Crystal  Symmetry  Functional  Bandgap difference (lowest direct − fundamental, DD-r2SCANH) [eV]
HfO₇Ta₂  C2/m  ML-DD-r2SCANH with spin-orbit coupling  0.131